crystal, space group, system, method, ionization potential [eV]
rhombohedral TlFe(BO3)2(0001) surface, "R-3, no. 148", -, ML-r2SCAN+U, 6.47
orthorhombic LiZnP3O9(101) surface, "P2_12_12_1, no. 19", -, ML-DFT (r2SCAN), 7.27
monoclinic KTlGeS3(010) surface, "C2/m, no. 12", -, ML-r2SCAN+rVV10, 5.14
orthorhombic Ba5Sn2As6(100) surface, "Pbam, no. 55", -, ML-DFT (r2SCAN), 2.67
SrFe2S4, P4/nbm, (001) surface, ML-DFT (r2SCAN), 4.56
monoclinic LuNb3O9(10-2) surface, "P2_1/m, no. 11", -, ML-r2SCAN+rVV10, 7.38
Pt3Si2Nb2O12, Cmc21, (131) surface, ML-r2SCAN+U, 6.19
hexagonal KCe2N3(10-12) surface, "P6_3/mmc, no. 194", -, ML-DFT (r2SCAN), 2.79